Estimates, from a fitted model

# ML-estimated band-gap energy [eV]; ML-estimated formation enthalpy [eV/at.]; ML-estimated volume per atom [Å³]; ML-estimated bulk modulus [GPa]; ML-estimated electronic dielectric constant
Na3ZnB2Fe3O10: 2.1, -2.1, 11.22, 101, 3.51
CsYZnO$_3$: 4.5, -2.6, 16.87, 80, 3.53
FeAsO: 0.46, -1.0, 12.22, 146, 15.3
CaMg$_{1.6}$Cd$_{0.4}$Sb$_2$: 1.0, -0.74, 28.3, 40.8, 10.1
Sr$_2$MgAs$_{1.84}$P$_{0.16}$: 1.6, -1.2, 28.2, 43.5, 7.2
Ag$_3$BS$_3$: 2.3, -0.24, 18.95, 34.9, 6.1
K$_3$Zn$_2$PO$_6$: 4.8, -2.2, 14.99, 56, 2.60
PbSF: 2.1, -1.4, 20.1, 53, 6.1
Cs$_2$Si$_2$Hg$_3$S$_8$: 3.0, -0.8, 27.5, 22.0, 4.81
Mg$_{0.95}$Pt$_{0.05}$SO$_9$H$_{10}$: 5.5, -1.3, 8.96, 26.7, 2.21
BaLi2Sn0.8Ge0.2S4: 3.1, -1.4, 23.2, 38.9, 4.60
Nd2GeBr2: 0.44, -1.7, 31.2, 31.0, 10.0
GeOs: 0.31, -0.11, 14.63, 191, 23.4
In0.78Ga0.22As0.4P0.6: 1.2, -0.36, 25.1, 68, 10.1
Gd2O2.9S0.1: 5.2, -3.8, 15.70, 134, 4.03
Hg$_3$PPb$_8$Se$_6$Br$_{13}$: 2.2, -0.67, 29.9, 23.4, 6.6